Approximate values: calculated results with some random noise added.

Evaluating the migration barrier along [0 0 1] for Mn diffusing interstitially in rutile stannic oxide (2+ charge state, unpaired electrons: 5) with approximate r2SCAN gives 0.1 eV.
The ΔE_seg per defect that approximate r2SCAN assigns to a Σ5(310) grain boundary in Cu with S in hole 1 and O in hole 3 is about -1.45 eV.
In approximate r2SCAN+rVV10, the separation energy per unit area associated with bilayer SnF4 is about 0.52 J m⁻².
The approximate HSE06 number for the pairing energy for Fermi level at the host's own trapped hole's level (isolated defects minus complex) of a N–Ba defect pair (N_O–Ba_Hf) in baddeleyite-type hafnium dioxide (remark: Ba_Hf–N_O(+4) may not be converged; the host may rearrange around Ba_Hf–N_O(+4); the host may rearrange around Ba_Hf(+1); a lower state of Ba_Hf(+1) may be missing; the host may rearrange around N_O(+6); N_O(+6) may not be converged) is about 0.93 eV.
Note on the hafnium disulfide/In2Se3-oct vdW heterojunction: conduction band offset (HfS2 relative to In2Se3-oct) with approximate r2SCAN+rVV10 with HSE06 band edges is 0.84 eV.
The relative energy when substituting for Si in the bulk-like region of Si (main interface site = 0) for the Si/Si0.75Ge0.25(001) heterostructure with C replacing an interfacial Ge or Si atom (1.66 × 10¹⁴ atoms per square centimeter) (remark: the alloy is an ordered stand-in), according to approximate r2SCAN, is 0.1 eV.
The approximate r2SCAN functional places the lowest energy found at a separation of 3.79 Å relative to the nearest-neighbor pair (charge state -2) for a vacancy–S defect pair (Vac_Zn–S_O) in wurtzite zinc(II) oxide (remark: S_O–v_Zn can rearrange into a lower defect) at about 0.7 eV.
The approximate r2SCAN value of the (0/+) donor level above the valence band for S on Si's site next to Zn on Si's site in diamond cubic Si (Fd-3m) is 0.10 eV.
For interstitial H in zinc-blende CdTe (F-43m), approximate r2SCAN gives the (-/+) transition level above the valence band as 1.0 eV.
The E_mig for 3D diffusion for diffusion of Ta-site Cu via Ta vacancies in rock-salt tantalum monocarbide, according to approximate r2SCAN, is 4.23 eV.
